Surrogate-model predictions

According to ML-predicted r2SCAN+rVV10, R-3m RbLaO2(10-14) on Fm-3m ZrO2(110) has an ideal work of separation of 1.59 J/m².